Q: What does ML-r2SCAN+rVV10 give for Eu2O7Ta2 (space group Cmcm)?
A: The volume per atom is 13.3 A^3/atom.

Q: What does ML-r2SCAN give for C3Cr20Ga3Ge2Nb3 (space group P4/mmm)?
A: The volume per atom is 12.8 A^3/atom.

Q: What does ML-r2SCAN give for MgTi7B8Ir16 (space group P-1)?
A: The volume per atom is 12.6 A^3/atom.

Task: estimate the ML-r2SCAN result for In2LaPt2 (space group I4/mmm).
Answer: volume per atom 22.6 A^3/atom